Predictions of a model fitted to DFT.

Calculations on Al1 As1 Si1 (space group No. 31) with ML-r²SCAN and r²SCAN+rVV10 yield a high-frequency dielectric constant of 10.

With ML-HSE06, on the structure from r²SCAN+U, we obtain for O8 Sn3 Zn2 (space group No. 186) an electronic contribution to the relative permittivity at the HSE06 level of 3.8.

Calculations on Au2 Br22 Cs4 I3 K3 (space group No. 2) with ML-r²SCAN and r²SCAN+rVV10 yield a high-frequency dielectric constant of 4.1.

Calculations on ordered Mg0.25Zn0.75O (space group No. 65) with ML-r2SCAN yield a high-frequency dielectric constant of 4.2.

With ML-HSE06, we obtain for As1 Na3 S3 (space group No. 198) a high-frequency dielectric constant of 4.1.

With ML-r2SCAN, we obtain for N4 Sn2 Zr1 (space group No. 60) an electronic contribution to the dielectric constant from r2SCAN of 8.0.

Calculations on BaSi3O4 (space group P-62c) with ML-HSE06 yield a high-frequency dielectric constant of 4.1.

With ML-HSE06, we obtain for MnO(SO4) (space group C2/c) a high-frequency dielectric constant of 5.4.